| Crystal | Symmetry | Functional | Largest spin moment within a sphere [μB] |
|---|---|---|---|
| Mo2CrZn | P42/mmc | ML-DFT (r2SCAN) | 2.29 |
| Ag5Fe9La4SnY | #115 | ML-DFT (r2SCAN) | 2.88 |
| V2Zr3 | #123 | ML-DFT (r2SCAN) | 2.20 |
| Al2Cu5FeO13Sc4 | #187 | ML-r²SCAN+U | 3.84 |
| O2FeCo2NiAl2 | P-4m2 | ML-DFT (r2SCAN) | 2.78 |
| C22H12MoO8 | #2 | ML-r²SCAN+rVV10 | 0.87 |
| Al3Co2Cs8Mg3Y8 | #122 | ML-DFT (r2SCAN) | 1.37 |
| Ga5Mn | #51 | ML-DFT (r2SCAN) | 2.95 |
| Al2CoCuPt2Ti2 | #115 | ML-DFT (r2SCAN) | 1.76 |
| MnO7Y4 | #63 | ML-r²SCAN+U | 4.11 |
| Ca3Mn2Hf4O14F2 | C2/m | ML-r²SCAN+U | 2.66 |
| Sr3Y5In4Ru2 | C2/m | ML-DFT (r2SCAN) | 0.21 |
| CuSi2Ti2 | #127 | ML-DFT (r2SCAN) | 0.29 |
| ScPt2Mn9 | C2/m | ML-DFT (r2SCAN) | 3.82 |
| Cu5Sn | #65 | ML-DFT (r2SCAN) | 0.32 |
| O23Pb4Ru2SiSr3Ta4 | #15 | ML-DFT (r2SCAN) | 1.07 |
| Mg7Mo8N19Ta2 | #57 | ML-DFT (r2SCAN) | 0.41 |
| CuLiS2 | #166 | ML-DFT (r2SCAN) | 0.50 |
| Na2VTe3O12 | R-3m | ML-DFT (r2SCAN) | 0.73 |
| Ac8Ni3O16 | #1 | ML-DFT (r2SCAN) | 1.42 |
| Ir2MnReRh3W | #156 | ML-DFT (r2SCAN) | 3.59 |
| MnRu5Zr6 | #163 | ML-DFT (r2SCAN) | 3.37 |
| Fe7Mn5Sr | #8 | ML-DFT (r2SCAN) | 3.44 |
| ThCo2Pd2 | P4/nmm | ML-DFT (r2SCAN) | 1.84 |
| FrNiBr3 | P63/mmc | ML-r²SCAN+U+rVV10 | 1.67 |
| MnSb2Sc6 | #189 | ML-DFT (r2SCAN) | 3.26 |
| MnRu3Sn2 | #123 | ML-DFT (r2SCAN) | 3.71 |
| CoNi2Pd8 | #12 | ML-DFT (r2SCAN) | 2.35 |
| Cu2FeRu | F-43m | ML-DFT (r2SCAN) | 3.06 |
| Ca2NpPbS4 | #10 | ML-r²SCAN+rVV10 | 3.19 |
| CrNi3P4 | #6 | ML-DFT (r2SCAN) | 1.18 |
| CuLa2Pd | #123 | ML-DFT (r2SCAN) | 0.17 |